Calculated results with some random noise added

{"formula": "monoclinic ZrO2", "case": "C_O-F_i complex", "xc": "approximate HSE06", "remark": "C_O–F_i(+2) can rearrange into a lower defect; C_O–F_i(0) can rearrange into a lower defect; the host may rearrange around C_O–F_i(0); C_O–F_i can rearrange into a lower defect", "transition level above valence band (+2/0) [eV]": 3.04}
{"formula": "α-Al2O3", "sg": "R-3c", "case": "Ca substituting for Al immediately neighbouring Ca on the Al sublattice", "xc": "approximate HSE06", "remark": "the host may rearrange around Ca_Al–Ca_Al(+2); the host may rearrange around Ca_Al–Ca_Al(+1)", "transition level for +2/+1 relative to the VBM [eV]": 0.32}
{"formula": "Hf0.5Zr0.5O2 in hafnia's polar orthorhombic form, with Hf and Zr in alternate (001) planes", "case": "first-neighbour pair formed by a single Si atom replacing Hf and La occupying one Hf site", "xc": "approximate HSE06", "remark": "the host may rearrange around La_Hf–Si_Hf(+1); the host may rearrange around La_Hf–Si_Hf(+2)", "transition level above valence band (+2/+1) [eV]": -0.01}
{"formula": "fluorite CaF2", "case": "first-neighbour pair formed by the Na-on-Ca substitution and the V_F defect", "xc": "approximate HSE06", "+1/0 level relative to the VBM [eV]": 0.61}